Machine-learning estimates, not calculations

Ni at an interstitial site immediately neighbouring interstitial Na in cubic GaP was studied in estimated HSE06, where its binding energy associated with Na_i(+1) + Ni_i(0) → Na_i–Ni_i(+1) equals 0.14 eV.